formula, space group, system, functional, remark, result
orthorhombic ordered PbSe0.5S0.5, Pmc21, -, ML-r2SCAN+rVV10, -, static dielectric constant 72
As2Se2S, C2/m, "As vacancy, in the growth that favours it most", ML-r2SCAN+rVV10 with HSE06 band edges, further charges may be stable, formation energy with Fermi level in mid gap 0.24 eV